Machine-learning estimates, not calculations

According to ML-predicted HSE06, interstitial Be next to interstitial F in zinc-blende GaSb has a binding energy evaluated at mid-gap of 0.82 eV. According to surrogate HSE06, one Cl atom in an interstitial position adjacent to the P_N substitutional defect in wurtzite GaN has an energy gain upon P_N(+1) + Cl_i(+1) → P_N–Cl_i(+2) of 0.37 eV. At the ML-predicted HSE06 level, Zn on the Si sublattice as a nearest neighbour of N substituting for O in α-quartz SiO2 shows a stabilization energy of the pair in N_O(0) + Zn_Si(-2) → N_O–Zn_Si(-2) of 0.02 eV. According to ML-estimated HSE06, a vacancy on the Te site beside Y at a Zn site in zinc-blende ZnTe has a complex binding energy for total charge -1 of 0.94 eV. According to ML-HSE06, an indium atom occupying a zirconium site paired with tungsten in place of one zirconium atom in monoclinic ZrO2 has an energy lowering upon pairing, In_Zr(0) + W_Zr(+2) → In_Zr–W_Zr(+2) of 0.25 eV. According to ML-estimated HSE06, the K-on-Al substitution next to Ca substituting for Al in α-Al2O3 has a binding energy (positive if they attract) (between neutral defects) of 1.37 eV. According to surrogate HSE06, interstitial Cu with C at an interstitial site as its nearest neighbour in monoclinic HfO2 has a pair binding energy at total charge -2 of 1.42 eV. According to ML-estimated HSE06, the first-neighbour pair formed by As substituting for Hf and the V_Hf defect in HfZrO4 (Pc) (an ordered alloy) has a binding energy (positive if they attract) (between neutral defects) of 2.91 eV. At the estimated HSE06 level, interstitial fluorine beside an aluminum atom occupying a silicon site in 4H-SiC (P63mc) shows a binding energy for all-neutral constituents of 2.75 eV. According to ML-predicted HSE06, a missing Si atom next to a N atom at an interstitial site in diamond cubic Si (Fd-3m) has a binding energy (positive if they attract) (v_Si(0) + N_i(+1) → v_Si–N_i(+1)) of 2.62 eV. According to ML-HSE06, the Lu_Ge-H_i complex in rutile GeO2 has a binding energy (Fermi level at the conduction band's bottom) of 0.74 eV. According to ML-estimated HSE06, the Si vacancy paired with a single Cl atom replacing O at nearest-neighbour distance in hafnon, HfSiO4 has a neutral complex dissociation energy of 7.83 eV. At the ML-predicted HSE06 level, the Be_Sn-Mg_Sn complex in litharge-type SnO shows a binding energy evaluated at the valence band's top of 0.28 eV. According to estimated HSE06, In on Sc's site next to interstitial H in cubic Sc2O3 (Ia-3) has an equilibrium binding energy at the conduction band's bottom of -0.36 eV.